Approximate values from a learned model for possibly hypothetical materials (not calculations):

crystal & functional & remark & result \\
\hline
In$_{0.125}$Ga$_{0.875}$As$_{0.9375}$P$_{0.0625}$/Ge (substrate: AlAs(001)) & ML-HSE06+SOC & this method failed a lab check & CBM of Ge relative to In$_{0.125}$Ga$_{0.875}$As$_{0.9375}$P$_{0.0625}$ 0.11 eV \\
AlAs/Al$_{0.375}$Ga$_{0.625}$Sb (substrate: InAs(110)) & ML-HSE06+SOC & this method failed a lab check & CBM of Al$_{0.375}$Ga$_{0.625}$Sb relative to AlAs 0.51 eV \\
Hg$_{0.4375}$Zn$_{0.25}$Cd$_{0.3125}$Te/Cd$_{0.75}$Mg$_{0.25}$Se$_{0.0625}$S$_{0.9375}$ (substrate: Hg$_{0.6875}$Zn$_{0.3125}$Te(001)) & ML-HSE06+SOC & this method failed a lab check & CBM of Cd$_{0.75}$Mg$_{0.25}$Se$_{0.0625}$S$_{0.9375}$ relative to Hg$_{0.4375}$Zn$_{0.25}$Cd$_{0.3125}$Te 0.08 eV \\
InP/In0.625Ga0.375As0.8125Sb0.1875 on Al0.875Ga0.125Sb(001) & ML-HSE06+SOC & this method failed a lab check & CBM of In$_{0.625}$Ga$_{0.375}$As$_{0.8125}$Sb$_{0.1875}$ relative to InP -0.38 eV \\
Hg$_{0.5}$Mg$_{0.5}$Se/GaAs$_{0.375}$Sb$_{0.625}$ (substrate: InP(001)) & ML-HSE06+SOC & this method failed a lab check & CBM of GaAs$_{0.375}$Sb$_{0.625}$ relative to Hg$_{0.5}$Mg$_{0.5}$Se 0.57 eV \\
In$_{0.5625}$Ga$_{0.4375}$As/In$_{0.5}$Al$_{0.1875}$Ga$_{0.3125}$As (substrate: InP(110)) & ML-HSE06+SOC & this method failed a lab check & CBM of In$_{0.5}$Al$_{0.1875}$Ga$_{0.3125}$As relative to In$_{0.5625}$Ga$_{0.4375}$As 0.19 eV \\
Hg0.5Zn0.375Mg0.125S/In0.5Al0.3125Ga0.1875P on ZnS(001) & ML-HSE06+SOC & this method failed a lab check & CBM of In$_{0.5}$Al$_{0.3125}$Ga$_{0.1875}$P relative to Hg$_{0.5}$Zn$_{0.375}$Mg$_{0.125}$S 0.73 eV \\
AlAs0.375P0.625/In0.5625Ga0.4375As0.625P0.375 on In0.25Ga0.75As(001) & ML-HSE06+SOC & this method failed a lab check & CBM of In$_{0.5625}$Ga$_{0.4375}$As$_{0.625}$P$_{0.375}$ relative to AlAs$_{0.375}$P$_{0.625}$ -0.09 eV \\
GaSb/In$_{0.6875}$Ga$_{0.3125}$P (substrate: InP(001)) & ML-HSE06+SOC & this method failed a lab check & CBM of In$_{0.6875}$Ga$_{0.3125}$P relative to GaSb -0.47 eV \\
In0.8125Al0.1875As/In0.75Ga0.25As on InP(001) & ML-HSE06+SOC & this method failed a lab check & CBM of In$_{0.75}$Ga$_{0.25}$As relative to In$_{0.8125}$Al$_{0.1875}$As -0.22 eV \\
InP/ZnS$_{0.6875}$Te$_{0.3125}$ (substrate: GaAs(001)) & ML-HSE06+SOC & this method failed a lab check & CBM of ZnS$_{0.6875}$Te$_{0.3125}$ relative to InP 0.45 eV \\
Zn0.0625Cd0.9375Te/Hg0.4375Mg0.5625Te on CdTe(001) & ML-HSE06+SOC & this method failed a lab check & CBM of Hg$_{0.4375}$Mg$_{0.5625}$Te relative to Zn$_{0.0625}$Cd$_{0.9375}$Te -0.08 eV \\
Al$_{0.6875}$Ga$_{0.3125}$As$_{0.1875}$P$_{0.8125}$/Al$_{0.875}$Ga$_{0.125}$As$_{0.125}$P$_{0.875}$ (substrate: Al$_{0.6875}$Ga$_{0.3125}$P(110)) & ML-HSE06+SOC & this method failed a lab check & CBM of Al$_{0.875}$Ga$_{0.125}$As$_{0.125}$P$_{0.875}$ relative to Al$_{0.6875}$Ga$_{0.3125}$As$_{0.1875}$P$_{0.8125}$ -0.11 eV \\
In$_{0.8125}$Al$_{0.1875}$P/Al$_{0.25}$Ga$_{0.75}$As$_{0.9375}$Sb$_{0.0625}$ (substrate: InP(001)) & ML-HSE06+SOC & this method failed a lab check & CBM of Al$_{0.25}$Ga$_{0.75}$As$_{0.9375}$Sb$_{0.0625}$ relative to In$_{0.8125}$Al$_{0.1875}$P -0.14 eV \\
In0.5Ga0.5P/AlAs on InP(001) & ML-HSE06+SOC & this method failed a lab check & CBM of AlAs relative to In$_{0.5}$Ga$_{0.5}$P 0.12 eV \\
Al$_{0.1875}$Ga$_{0.8125}$As/GaAs$_{0.4375}$P$_{0.5625}$ (substrate: GaAs$_{0.125}$P$_{0.875}$(110)) & ML-HSE06+SOC & this method failed a lab check & CBM of GaAs$_{0.4375}$P$_{0.5625}$ relative to Al$_{0.1875}$Ga$_{0.8125}$As 0.19 eV \\